{"formula": "rhombohedral lanthanum actinium oxide (LaAcO₃)", "sg": "R3c", "xc": "ML-r²SCAN", "piezoelectric voltage constant g33 maximized over crystal orientation [mV m/N]": 99}
{"formula": "tetragonal Li₂SrBaS₂F₂", "sg": "P4mm", "xc": "ML-r²SCAN", "maximum thickness-shear electromechanical coupling coefficient k² [%]": 1.2}